Within ML-DFT (r2SCAN), Al4CoEr (Pmma, no. 51) is found to have a permittivity at 633 nm (ε2) of 30.7.
Within ML-DFT (r2SCAN), Sc2Ge10MoPd12 (P-6m2) is found to have a permittivity at 633 nm (ε2) of 22.5.
Within ML-r²SCAN+rVV10, Hf2Te3S (Cm) is found to have a permittivity at 633 nm (ε2) of 14.8.
Within ML-DFT (r2SCAN), Al4AuCu5 (P4/mmm, no. 123) is found to have a permittivity at 633 nm (ε2) of 27.1.
Within ML-r²SCAN+rVV10, Sn6IrP3O2 (C2/m) is found to have a permittivity at 633 nm (ε2) of 13.7.
Within ML-DFT (r2SCAN), Ga9Co4Ge24Ru2Pt11 (P4/nmm) is found to have a permittivity at 633 nm (ε2) of 21.5.
GeZnZr2 (P4/mmm, no. 123) was studied in ML-DFT (r2SCAN), where its permittivity at 633 nm (ε2) equals 15.6.
Ca6Mg2Y (C2/m, no. 12) was studied in ML-DFT (r2SCAN), where its permittivity at 633 nm (ε2) equals 6.2.